SrHfO3/PbHfO3 on KTa0.25Nb0.75O3(001) | an ML model of a dielectric-dependent hybrid + spin-orbit coupling (remark: this method failed a lab check) | ΔEv (SrHfO3 relative to PbHfO3): -1.2 eV